The ML-estimated highest phonon frequency of Na2Mo0.5Ti0.5O4 is of order 843 cm⁻¹.